Q: What does ML-hybrid DFT (HSE06) give for monoclinic UO9S2 (P2_1/c)?
A: The high-frequency dielectric constant ε∞ is 2.6.

Q: What does ML-hybrid DFT (HSE06) give for Ca2HoIrO6 (P21/c) (remark: 4f levels left out)?
A: The estimated Eg is 1.2 eV.

Task: estimate the ML-hybrid DFT (HSE06) result for Ba3La3As4P2 (P-62m).
Answer: estimated Eg 0.5 eV

Q: What does ML-r2SCAN+rVV10 give for BaAgBiTe3 (P21/m) (at 300 K)?
A: The isotope-pure lattice thermal conductivity (LTC) is 0.8 W m⁻¹ K⁻¹.

Task: estimate the ML-DFT (r2SCAN) result for the (110) facet of monoclinic Mg2P2O7 (C2/m).
Answer: IP 7.6 eV

Q: What does ML-hybrid DFT (HSE06) give for trigonal Ga2BaO4 (P-31m)?
A: The estimated Eg is 4.7 eV.

Q: What does ML-hybrid DFT (HSE06) give for monoclinic HgSn2CaRbCs3Cl12 (Pm)?
A: The estimated Eg is 2.2 eV.

Task: estimate the ML-r2SCAN+rVV10 result for amorphous Si41Ti31Ta28 oxide (remark: a learned potential made the glass).
Answer: energy of formation -3.1 eV atom⁻¹

Task: estimate the ML-DFT (r2SCAN) result for triclinic Sn2In3Co2Hf4 (P-1).
Answer: estimated Eg 0.0 eV

Task: estimate the ML-DFT (r2SCAN) result for Sc2Si2O7 (P-1).
Answer: direction-averaged phonon thermal conductivity of the isotopically pure crystal at 300 K from the Boltzmann transport equation with r2SCAN 4 W m⁻¹ K⁻¹

Q: What does ML-r2SCAN+U give for tetragonal CdCs2F5 (P4/mmm)?
A: The G-modulus is 13 GPa.

Task: estimate the ML-DFT (r2SCAN) result for amorphous Al61P39 oxide (remark: a learned potential made the glass).
Answer: static dielectric constant 5.7

Task: estimate the ML-DFT (r2SCAN) result for rhombohedral WRh6O12 (R-3) (temperature: 300).
Answer: direction-averaged phonon thermal conductivity of the isotopically pure crystal at 300 K from the Boltzmann transport equation with r2SCAN 18 W m⁻¹ K⁻¹

Q: What does ML-HSE06 + spin-orbit coupling give for GaAs0.4375P0.5Sb0.0625/Al0.1875Ga0.8125As0.875P0.125 on GaAs(001) (remark: this method failed a lab check)?
A: The CBO (Al0.1875Ga0.8125As0.875P0.125 − GaAs0.4375P0.5Sb0.0625) is -0.1 eV.

Task: estimate the ML model of a learned potential result for a-AlSiTaTiOx (Al:Si:Ta:Ti = 44:38:10:8).
Answer: specific mass 3.1 g cm⁻³

Q: What does ML-DFT (r2SCAN) give for Ti15InMn16 (P4/mmm)?
A: The estimated Eg is 0.0 eV.

Task: estimate the ML-hybrid DFT (HSE06) result for a vacancy on the silicon sublattice in orthorhombic MnCaSiS4 (I222) (remark: further charges may be stable).
Answer: transition level ε(-/0) measured from the VBM 1.5 eV

Task: estimate the ML-r2SCAN+rVV10 result for monoclinic SeI (C2/m).
Answer: electron effective mass 0.4 mₑ

Q: What does ML-r2SCAN+rVV10 with HSE06 band edges give for Cu(001) on a CaCO3(10−14) substrate?
A: The electron barrier height is 3.5 eV.

Q: What does ML-r2SCAN+rVV10 give for Cmc2_1 SrBi2Ta2O9(100) on top of P-4m2 AlInP2(100) [zincblende (110)] (remark: this method failed a lab check)?
A: The interface separation energy is 1.9 J/m².

Q: What does ML-DFT (r2SCAN) give for orthorhombic Ni2SrAsN (Cmcm)?
A: The G-modulus is 58 GPa.

Q: What does ML-r2SCAN+U give for a neutral vacancy on the radium sublattice in monoclinic Nb2TiRa3O9 (C2/m) (μ_Ra at the Ra-rich limit)?
A: The ΔEf is 3.2 eV.

Task: estimate the ML-DFT (r2SCAN) result for hexagonal CoNi4Ba (P-6m2).
Answer: plasma energy 3.5 eV

Task: estimate the ML-hybrid DFT (HSE06) result for the (001) facet of monoclinic C8H5NO3 (P2_1/c) (from the bulk band edges).
Answer: IP 6.6 eV

Q: What does ML-DFT (r2SCAN) give for tetragonal K16O9 (I4/mmm)?
A: The electron effective mass is 0.7 mₑ.

Q: What does ML-DFT (r2SCAN) give for a dilute Al solute in Sn (I41/amd)?
A: The solution energy E_sol (elemental solute reference) is 0.4 eV.

Q: What does ML-HSE06 + spin-orbit coupling give for the Si1−xGex (x = 0.78125)/CdS heterojunction, (110) orientation, at the in-plane lattice constant of Ge (remark: this method failed a lab check)?
A: The CBO (CdS − Si0.21875Ge0.78125) is -0.5 eV.

Q: What does ML-DFT (r2SCAN) give for monoclinic La2Ga2Sr3 (C2/m)?
A: The ΔHf is -0.3 eV atom⁻¹.

Q: What does ML-r2SCAN+rVV10 with HSE06 band edges give for Fddd TiSi2(010) on Fd-3m Gd2Sn2O7(110) (remark: this method failed a lab check; 4f levels left out)?
A: The electron barrier height is 1.0 eV.

Q: What does ML-r2SCAN+rVV10 give for Fe(110) on a BaWO4(101) substrate (remark: this method failed a lab check)?
A: The work of interfacial separation per unit area is 0.7 J/m².

Q: What does ML-DFT (r2SCAN) give for PO_x-inserted amorphous SiO2/HfO2 at a cation dose of 10.9×10¹⁴ cm⁻² (remark: a learned potential made the glass; this method failed a lab check; the HfO2 is largely crystalline)?
A: The ΔVth is -0.48 V.

Task: estimate the ML-r2SCAN with hybrid band edges result for Zr0.9Lu0.1O1.95/GaN (remark: a learned potential made the glass; this method failed a lab check).
Answer: CBO (Zr0.9Lu0.1O1.95 − GaN) 1.3 eV